# Machine-learning estimates (not calculations)

- Zn$_{5}$Te$_{3}$Se$_{2}$ in P1, No. 1: ML-r2SCAN+rVV10 compression modulus 57 GPa
- a-Al$_{20.2}$La$_{12.9}$Si$_{9.9}$O$_{31.9}$N$_{25.1}$: ML-r2SCAN+rVV10 (remark: a learned potential made the glass) Young's modulus E 123 GPa
- FeScSe$_{3}$ in Fmm2, No. 42, H interstitial: ML-DFT-HSE06 (remark: further charges may be stable) (1+/0) donor level above the valence band 1.0 eV
- SrLaAlTiO$_{6}$ in P2, No. 3: ML-r2SCAN+U+rVV10 formation energy per atom -3.6 eV per atom